The ML-estimated melting point of Ba0.8Cd0.2Te takes the value 1551 kelvins. The ML-estimated melting point of Fe2.7075Ni0.1425O4 takes the value 1699 kelvins. The ML-estimated melting point of Rb3GdCl6 takes the value 1437 kelvins. The ML-estimated melting point of YbBi (space group Fm-3m) takes the value 1639 kelvins. The ML-estimated melting point of CaSiTi takes the value 2811 kelvins.